Crystal & Space group & Case & Theory & Remark & Result \\
\hline
MgCa2 & R-3m & (10-14) surface & ML-r2SCAN+rVV10 & - & work function 3.0 eV \\
In0.5Al0.5P/AlAs0.5625Sb0.4375 on GaAs(001) & - & - & ML-HSE06 with spin–orbit coupling & this method failed a lab check & electron barrier from the first layer into the second 0.0 eV \\
amorphous Zn76In10Si9Sn5 oxide & - & - & ML-r2SCAN+rVV10 & a learned potential made the glass & density 5.5 g/cm³ \\
tetragonal Nb4 O7 Sr2 & I4/mmm, no. 139 & Sr/O site exchange, charge: 0 & ML-DFT (r2SCAN) & - & energy to exchange two nearby atoms 7.5 eV \\